Predictions of a model fitted to DFT for known or invented materials (not calculations)

P-62m Yb3Si5(10-11)/F-43m GaAs(110) stack; ML-r2SCAN+rVV10 (remark: this method failed a lab check); interfacial work of separation: 1.4 J m-2
Fm-3m YN(100)/Fm-3m PbSe(100) stack; ML-r2SCAN+rVV10 (remark: this method failed a lab check); interfacial work of separation: 0.8 J m-2
Pm-3m BaMoO3(100)/R-3m AgInO2(01-12) stack; ML-r2SCAN+rVV10 (remark: this method failed a lab check); interfacial work of separation: 1.7 J m-2
P6_3/mmc BN(0001)/Pa-3 RuTe2(111) stack; ML-r2SCAN+rVV10 (remark: this method failed a lab check); interfacial work of separation: 0.3 J m-2
F-43m AlP(110) on P-3m1 Tl2PtC2(10-10); ML-r2SCAN+rVV10 (remark: this method failed a lab check); interfacial work of separation: 0.6 J m-2
P2_1/c La2SiO5(010)/Pm-3n Nb3Au(111) stack; ML-r2SCAN+rVV10 (remark: this method failed a lab check); interfacial work of separation: 1.9 J m-2
Pm-3m FeRh(100) on P4/nmm SnO(001); ML-r2SCAN+rVV10 (remark: this method failed a lab check); interfacial work of separation: 1.9 J m-2
P-3m1 MgI2(0001)/P4/nmm LaOF(100) stack, coincidence cell 2; ML-r2SCAN+rVV10 (remark: this method failed a lab check); interfacial work of separation: 0.2 J m-2
Fm-3m CaF2(110)/Fm-3m CaF2(111) stack; ML-r2SCAN+rVV10 (remark: this method failed a lab check); interfacial work of separation: 0.8 J m-2
Fm-3m TiC(100)/I4/mmm Ba2ZnN2(110) stack; ML-r2SCAN+rVV10 (remark: this method failed a lab check); interfacial work of separation: 1.2 J m-2
Fm-3m NaF(100)/P6_3mc CdSe(0001)A stack; ML-r2SCAN+rVV10 (remark: this method failed a lab check); interfacial work of separation: 0.3 J m-2
Pnma CaSnO3(001)/I-42d CuAlS2(101) stack; ML-r2SCAN+rVV10 (remark: this method failed a lab check); interfacial work of separation: 1.5 J m-2
Fd-3m TiW(100) [bcc (100)]/P4_2/nmc ZrO2(101) stack; ML-r2SCAN+rVV10 (remark: this method failed a lab check); interfacial work of separation: 2.2 J m-2
Fd-3m Bi2Ir2O7(110) on 6H SiC(10-10); ML-r2SCAN+rVV10 (remark: this method failed a lab check); interfacial work of separation: 3.3 J m-2
P6_3/mmc MoS2(0001)/F-43m InAs(110) stack; ML-r2SCAN+rVV10 (remark: this method failed a lab check); interfacial work of separation: 0.2 J m-2
P-3m1 MgBr2(0001)/Fd-3m LaPt2(111) stack; ML-r2SCAN+rVV10 (remark: this method failed a lab check); interfacial work of separation: 0.5 J m-2
Fm-3m Rb2Se(110) on Pm-3m RbAu(110); ML-r2SCAN+rVV10 (remark: this method failed a lab check); interfacial work of separation: 0.5 J m-2
Cmcm BaPdS2(010)/Fd-3m Si(111) stack; ML-r2SCAN+rVV10 (remark: this method failed a lab check); interfacial work of separation: 1.3 J m-2
Fm-3m La(111)/P-4m2 AlInP2(100) [zincblende (110)] stack; ML-r2SCAN+rVV10 (remark: this method failed a lab check); interfacial work of separation: 2.3 J m-2
Im-3m Mo(110) on F-43m CdS(111)A; ML-r2SCAN+rVV10 (remark: this method failed a lab check); interfacial work of separation: 2.3 J m-2
Pnma SrY2O4(001)/R3m MoS2(0001) stack; ML-r2SCAN+rVV10 (remark: this method failed a lab check); interfacial work of separation: 0.4 J m-2
Pa-3 RuTe2(100)/F-43m CdS(111)A stack; ML-r2SCAN+rVV10 (remark: this method failed a lab check); interfacial work of separation: 0.8 J m-2
Pmc2_1 InGaN2(100) [wurtzite (11-20)]/Pnma MoO3(100) stack; ML-r2SCAN+rVV10 (remark: this method failed a lab check); interfacial work of separation: 0.6 J m-2
I-42d ZnSiAs2(101)/Pbcn BiVO4(010) stack; ML-r2SCAN+rVV10 (remark: this method failed a lab check); interfacial work of separation: 0.5 J m-2
R3m BaTiO3(11-20) on Fm-3m Mg2Si(111); ML-r2SCAN+rVV10 (remark: this method failed a lab check); interfacial work of separation: 1.0 J m-2
Cmcm CrB(021) on R-3c Ga2O3(0001); ML-r2SCAN+rVV10 (remark: this method failed a lab check); interfacial work of separation: 2.2 J m-2
C2/m TaAs2(20-1) on F-43m InP(110); ML-r2SCAN+rVV10 (remark: this method failed a lab check); interfacial work of separation: 1.1 J m-2
4H SiC(11-20) on I-43d Sc4C3(110); ML-r2SCAN+rVV10 (remark: this method failed a lab check); interfacial work of separation: 3.0 J m-2
P6_3/mmc PtSn(10-11)/P-4m2 InGaP2(112) [zincblende (110)] stack; ML-r2SCAN+rVV10 (remark: this method failed a lab check); interfacial work of separation: 1.7 J m-2
Im-3m Nb(110) on P-43m Cu3NbSe4(100); ML-r2SCAN+rVV10 (remark: this method failed a lab check); interfacial work of separation: 2.1 J m-2
P-3m1 CaO2H2(0001)/Pm-3m SrZrO3(100) stack; ML-r2SCAN+rVV10 (remark: this method failed a lab check); interfacial work of separation: 1.1 J m-2
Im-3m W(110)/Fd-3m LaSr2(111) stack; ML-r2SCAN+rVV10 (remark: this method failed a lab check); interfacial work of separation: 2.5 J m-2